Estimated by a model fitted to DFT

We ran ML-predicted HSE06 on a pair made of a substitutional Al impurity at the Hf site and a vanadium interstitial in m-HfO2 and found that its binding energy (positive if they attract) (Fermi level at mid-gap) is 1.49 eV.

We ran surrogate HSE06 on the (P(O)–Y(Si)) defect complex in quartz (SiO2) [P3221] and found that its binding energy (positive if they attract) (P_O(+1) + Y_Si(+1) → P_O–Y_Si(+2)) is 4.88 eV.

We ran estimated HSE06 on the (Nb(Ga)–F(i)) defect complex in GaAs and found that its binding energy (positive if they attract) (Nb_Ga(0) + F_i(-1) → Nb_Ga–F_i(-1)) is 0.36 eV.

When the (Br(N)–Si(B)) defect complex in hexagonal BN is calculated with ML-predicted HSE06, the binding energy (positive if they attract) (between neutral defects) is 1.69 eV.

We ran surrogate HSE06 on the (Va(O)–Cu(i)) defect complex in anatase TiO2 and found that its binding energy (positive if they attract) (between neutral defects) is 0.18 eV.

We ran ML-estimated HSE06 on the (Y(La)–Y(La)) defect complex in rhombohedral AlLaO3 [R-3c] and found that its binding energy (positive if they attract) (between neutral defects) is -0.01 eV.

When the (Fe(Ga)–Mo(Ga)) defect complex in monoclinic Ga2O3 is calculated with surrogate HSE06, the binding energy (positive if they attract) (Fe_Ga(0) + Mo_Ga(0) → Fe_Ga–Mo_Ga(0)) is 0.1 eV.

When a vacancy of Si next to interstitial Na in 4H-SiC [P63mc] is calculated with estimated HSE06, the binding energy (positive if they attract) (v_Si(-4) + Na_i(+1) → v_Si–Na_i(-3)) is 3.96 eV.

When Ag on Ge's site next to B on Si's site in zinc-blende SiGe [F-43m] (an ordered alloy) is calculated with ML-predicted HSE06, the binding energy (positive if they attract) (Fermi level at mid-gap) is 0.15 eV.

We ran surrogate HSE06 on W on Ga's site next to interstitial Be in wurtzite GaN [P63mc] and found that its binding energy (positive if they attract) (W_Ga(0) + Be_i(+2) + 2 e⁻ → W_Ga–Be_i(0)) is 1.16 eV.

When the (Mn(i)–O(i)) defect complex in AlN is calculated with ML-estimated HSE06, the binding energy (positive if they attract) (Mn_i(0) + O_i(0) → Mn_i–O_i(0)) is 2.31 eV.

When Ge on Mo's site next to N on S's site in 2H-MoS2 [P63/mmc] is calculated with ML-predicted HSE06, the binding energy (positive if they attract) (Ge_Mo(0) + N_S(0) → Ge_Mo–N_S(0)) is 0.1 eV.